According to ML-r2SCAN+rVV10, quasi-harmonic to first order, orthorhombic Zn2AlPSe2 [Cmc2_1] has a mean linear thermal expansion coefficient at room temperature from r2SCAN of 6.6 10⁻⁶/K.
At the ML-r2SCAN+rVV10 with HSE06 band edges level, P42/mnm TiO2(101) on P63/mmc GaSe(0001) shows a valence band offset of TiO2 with respect to GaSe of -1.89 eV.